Calculated results with some random noise added

Formula; System; Method; Binding energy (positive if they attract) (Ti_Hf(0) + v_O(+1) → Ti_Hf–v_O(+1)) [eV]
baddeleyite-type HfO2; substitutional Ti on the Hf site adjacent to an empty O lattice site; approximate HSE06; 1.71